Ni4Si3As in Pm
functional: ML-r²SCAN
room-temperature resistivity: 13.1 μΩ·cm

TiNbIr₂ in P4/mmm
functional: ML-GGA-PBEsol
room-temperature resistivity: 16.3 μΩ·cm

Ti2TaNb8 in C2/m
functional: ML-r²SCAN
room-temperature resistivity: 70 μΩ·cm

Zn₃SbTe₂ in Immm
functional: ML-r²SCAN
room-temperature resistivity: 38.2 μΩ·cm

Li₉YAl₂Ga₆Ge₉ in P4̄m2
functional: ML-GGA-PBEsol
room-temperature resistivity: 44.9 μΩ·cm

LuFe₃Co₂B₄ in Imm2
functional: ML-r²SCAN
room-temperature resistivity: 38.7 μΩ·cm

Nb₅HgIn₈ in P6̄m2
functional: ML-r²SCAN
room-temperature resistivity: 60 μΩ·cm

Nb₇Ni₁₃As₈ in C2/c
functional: ML-r²SCAN
room-temperature resistivity: 144 μΩ·cm

VMnPtGa in P4/mmm
functional: ML-r²SCAN
room-temperature resistivity: 21.2 μΩ·cm

AlPt2CuBe2 in C2/c
functional: ML-r²SCAN
room-temperature resistivity: 10.5 μΩ·cm

Mo₂Ni₆P₃ in Pmmn
functional: ML-r²SCAN
room-temperature resistivity: 76 μΩ·cm

V2Bi4AsO6 in C2/c
functional: ML-r²SCAN
room-temperature resistivity: 35.4 μΩ·cm